Mg3In2UO9 (magnesium indium uranium oxide) [No. 164] / ML-r²SCAN+U / estimated minimum direct band gap 2.17 eV
intermetallic ZnNi5 [No. 15] / ML-r²SCAN / spin polarization at EF -66 %
NbV2O6 (niobium vanadium oxide) [No. 4] / ML-HSE06 / refr. index 2.46
Sr3La3Bi2Rh [P-3m1] / ML-r²SCAN / elastic constant C11 64 GPa